ML-r2SCAN+rVV10 gives tetragonal Ag$_{2}$BaGeS$_{4}$ (001)/tetragonal CaO$_{2}$ (001) (remark: this method failed a lab check) a work of separation of 0.4 J/m². ML-r2SCAN+rVV10 predicts that trigonal HfSe$_{2}$ (0001)/hexagonal MoSe$_{2}$ (0001) (remark: this method failed a lab check) has a work of separation of 0.3 J/m².